Estimated by a model fitted to DFT

Crystal, Method, Remark, Work of separation (WoS) [J m-2]
TiAl3-type NbGa3(101) on a tetragonal Sr4P2O(001) substrate, estimated r2SCAN+rVV10, this method failed a lab check: work of separation, 1.49
orthorhombic Pt3Ge2(001) on a cubic LiZn(111) substrate, estimated r2SCAN+rVV10, -, 2.04
cubic rhodium silicide (110) on a cubic TaIr3(111) substrate, estimated r2SCAN+rVV10, -, 4.13
rhombohedral diyttrium carbide (10-14) on a cubic thorium mononitride (100) substrate, estimated r2SCAN+rVV10, -, 2.54